Estimates, from a fitted model

# ML-estimated lattice constant c [angstroms]; ML-estimated incompressibility [GPa]; ML-estimated formation enthalpy [eV/atom]; ML-estimated Young's modulus [GPa]; ML-estimated thermal conductivity [W/(cm K)]
Li0.2Co0.8Si6Ni6 (space group P6/mmm, no. 191): 7.44 174 -0.47 212 0.265
CCeGeH2O2 (space group I4/mmm, no. 139): 11.05 45.1 -1.48 67 0.0195
AsCNCl4O (space group P6_3/m, no. 176): 7.48 7.8 -0.44 10.5 0.0130
aluminum iodide (AlI) (space group P4_2/ncm, no. 138): 7.30 17.0 -0.49 25.6 0.0170
cerium indium germanide (CeInGe) (space group I4_1md, no. 109): 13.81 70 -0.68 96 0.0191
zirconium cesium thallium telluride (Zr5.95Cs0.34Tl0.51Te2.2) (space group P-62m, no. 189): 5.79 90 -0.71 114 0.0291
Cd3Pd (space group P63/mmc): 5.49 85 -0.31 75 0.85
RbHfS2 (space group R-3m): 21.80 62 -1.77 87 0.126
Ta1.84Hf0.16AlC (space group P63/mmc): 17.07 209 -0.57 292 0.273
Rh2.04Mn1.61Sb0.39 (space group I4/mmm): 6.98 161 -0.42 181 0.219
rubidium rhodium chloride (Rb3RhCl6) (space group P-31c, no. 163): 10.08 16.7 -1.71 19.5 0.0072
PrSmRhSi3 (space group P63/mmc): 6.97 102 -0.97 151 0.103
neodymium iridium germanide (NdIrGe3) (space group I4mm, no. 107): 9.77 114 -0.72 132 0.186
iron tin lead oxide (Fe2Sn4Pb3O14) (space group P321, no. 150): 7.39 127 -1.66 132 0.0244
Ca4In2Te2Se5 (space group P4/mbm, no. 127): 9.03 37.7 -1.51 50.0 0.0080
K2ZnH4Br4O2 (space group P42/mnm): 8.91 14.9 -1.36 18.3 0.0073
terbium sulfide (Tb2S17) (space group R-3m, no. 166): 10.17 18.8 -0.65 26.7 0.0140
CsCuSF (space group P4/nmm): 10.65 23.2 -1.53 30.0 0.0095
Ti2Ni3Sn (space group P63/mmc): 6.41 157 -0.46 160 0.072
FePS0.86Se2.14 (space group R-3, no. 148): 16.25 33.2 -0.36 47.0 0.0462
K2AlH4ClO4 (space group P4/nmm): 5.43 27.4 -1.89 38.9 0.0166
calcium zinc nickel phosphide (Ca4Zn2Ni3P5) (space group P6_3/mmc, no. 194): 13.28 79 -0.94 120 0.197
Rb4NaH3Se4O16 (space group P41): 10.73 22.0 -1.35 28.4 0.0099
SmSi4Mn6 (space group P-6m2, no. 187): 6.42 134 -0.44 226 0.0488